Surrogate-model predictions

2H-Se₂W, selenium-site chlorine complexed with manganese at an interstitial site (Cl_Se–Mnᵢ) by ML-estimated HSE06 → binding energy (positive if they attract) (Cl_Se(+1) + Mn_i(0) → Cl_Se–Mn_i(+1)) 0.44 eV
4H-CSi, silicon-site aluminum complexed with chromium at an interstitial site (Al_Si–Crᵢ) by ML-estimated HSE06 → binding energy (positive if they attract) (Al_Si(-1) + Cr_i(+1) → Al_Si–Cr_i(0)) 0.85 eV
alpha-Al₂O₃, aluminum-site indium complexed with aluminum-site yttrium (In_Al–Y_Al) by estimated HSE06 → binding energy (positive if they attract) (In_Al(0) + Y_Al(0) → In_Al–Y_Al(0)) 0.05 eV
zinc-blende GaP [F-43m], Be on Ga's site next to S on P's site by ML-estimated HSE06 → binding energy (positive if they attract) (Fermi level at mid-gap) 0.63 eV
polar orthorhombic HfO₂ [#29], oxygen-site silicon complexed with hafnium-site yttrium (Si_O–Y_Hf) by surrogate HSE06 → binding energy (positive if they attract) (Si_O(+4) + Y_Hf(-1) → Si_O–Y_Hf(+3)) 1 eV
beta-Ga₂O₃, gallium-site niobium complexed with gallium-site phosphorus (Nb_Ga–P_Ga) by surrogate HSE06 → binding energy (positive if they attract) (Nb_Ga(+2) + P_Ga(+2) → Nb_Ga–P_Ga(+4)) -0.99 eV
B4 OZn, zinc-site tin complexed with nitrogen at an interstitial site (Sn_Zn–Nᵢ) by ML-estimated HSE06 → binding energy (positive if they attract) (between neutral defects) 2.03 eV
low quartz (O₂Si), silicon-site magnesium complexed with silicon-site scandium (Mg_Si–Sc_Si) by ML-estimated HSE06 → binding energy (positive if they attract) (Mg_Si(0) + Sc_Si(0) → Mg_Si–Sc_Si(0)) 2.72 eV
diamond cubic Si [#227], chromium at an interstitial site complexed with oxygen at an interstitial site (Crᵢ–Oᵢ) by ML-predicted HSE06 → binding energy (positive if they attract) (Cr_i(+1) + O_i(0) → Cr_i–O_i(+1)) 0.53 eV
GaInO₄Zn [#10], zinc-site lanthanum complexed with chromium at an interstitial site (La_Zn–Crᵢ), an ordered alloy by ML-predicted HSE06 → binding energy (positive if they attract) (La_Zn(+1) + Cr_i(0) → La_Zn–Cr_i(+1)) 0.25 eV
β-N₄Si₃ [#176], silicon-site cadmium complexed with silicon-site zirconium (Cd_Si–Zr_Si) by estimated HSE06 → binding energy (positive if they attract) (between neutral defects) 0.36 eV
wurtzite AlN [#186], nitrogen-site arsenic complexed with nitrogen-site sulfur (As_N–S_N) by estimated HSE06 → binding energy (positive if they attract) (As_N(0) + S_N(+1) → As_N–S_N(+1)) -0.03 eV